- Ra2Bi2O2S3 (C2/m): ML-r²SCAN vibrational energy at 0 K 32 meV atom⁻¹
- ZnHf₂CaO₆ (No. 195): ML-r²SCAN vibrational energy at 0 K 61 meV atom⁻¹